| formula | symmetry | theory | predicted band gap [eV] |
|---|---|---|---|
| Li4Bi3 | #139 | ML-vdW-DF3-opt2 | 0.00 |
| In4ZrN5 | C2/m | ML-r²SCAN | 0.00 |